Properties predicted by machine learning for possibly hypothetical materials (not calculations).

compound; symmetry; system; functional; γ_surf [J m⁻²]
K₂Pb₃Br₈ (131̄); Cc; -; ML-r2SCAN+rVV10; 0.23
CdGa₃As₃S (210); Pmn2₁; -; ML-r2SCAN meta-GGA; 0.54
Ca₁₅Zn₁₆AlPTe₃₁ (512̄); Cm; -; ML-r2SCAN meta-GGA; 0.36
W₄CH₂ (111); Pbam; -; ML-r2SCAN meta-GGA; 2.77
GdZr₆TaO₁₆ (100); P1; -; ML-r2SCAN meta-GGA; 1.37
ScPo3; R-3m; (01-15) surface; ML-r2SCAN+rVV10; 0.33
Th₅Si₄ (010); Pnma; -; ML-r2SCAN meta-GGA; 1.22
SrGa₂Te₄ (023); Cccm; -; ML-r2SCAN meta-GGA; 0.28
La₂Au₃In₄ (303̄2); P6̄2m; -; ML-r2SCAN meta-GGA; 0.91
CuAl(SO₄)₂ (111̄); C2/m; -; ML-r2SCAN meta-GGA; 0.41
C12H11ClO; Cc; (010) surface; ML-r2SCAN+rVV10; 0.11
RbTaW₂Se₆ (112̄3); P6₃/mcm; -; ML-r2SCAN meta-GGA; 0.51
KBa4Sr3Bi3Te3; P21/m; (10-1) surface; ML-r2SCAN+rVV10; 0.48
LaMg₃Sb₅Se₆S₆ (101̄); C2/m; -; ML-r2SCAN meta-GGA; 0.22
TiZrSe₄ (100); Cmmm; -; ML-r2SCAN meta-GGA; 0.20
ThIr₄Zn (210); F4̄3m; -; ML-r2SCAN meta-GGA; 1.94